Estimated by a model fitted to DFT

β-Ga2O3 in C2/m, P on O's site next to Sc on Ga's site
functional: estimated HSE06 hybrid DFT
complex binding energy (energy cost of separating the pair) for (P_O–Sc_Ga)⁻ formed from P_O⁻ + Sc_Ga⁰: -0.38 eV

diamond-cubic Ge in Fd-3m, Niᵢ–S_Ge complex
functional: ML-predicted HSE06 hybrid DFT
complex binding energy (energy cost of separating the pair) for neutral pair from neutral constituents: 0.46 eV